Surrogate-model predictions

La(111) on C(001) (diamond structure) by surrogate r²SCAN+rVV10 (remark: this method failed its lab check) → work of separation (WoS) 3.16 J m-2
trigonal praseodymium oxysulfide (0001) deposited on orthorhombic red lead (110) by surrogate r²SCAN+rVV10 → work of interfacial separation 0.74 J m-2
aluminum (111)/ditantalum silicide (101) interface by surrogate r²SCAN+rVV10 (remark: this method has passed no lab check, and failed one on pairs that react) → work of separation (WoS) 3.15 J m-2
rhombohedral Bi4Se3 (0001) deposited on tetragonal tin (100) by surrogate r²SCAN+rVV10 → work of interfacial separation 0.5 J m-2
cubic potassium zinc fluoride (100) deposited on cubic barium oxide (100) by surrogate r²SCAN+rVV10 → work of interfacial separation 1.95 J m-2
P63/mmc C(0001) on P63mc CdSe(0001)A by surrogate r²SCAN+rVV10 (remark: this method failed a lab check: work of separation) → work of interfacial separation 0.19 J m-2
hexagonal chromium antimonide (10-10) deposited on hexagonal magnesium (0001) by surrogate r²SCAN+rVV10 → work of interfacial separation 1.38 J m-2
cubic vanadium nitride (100) deposited on orthorhombic bismuth indate (110) by surrogate r²SCAN+rVV10 (remark: this method failed a lab check: work of separation) → work of interfacial separation 0.92 J m-2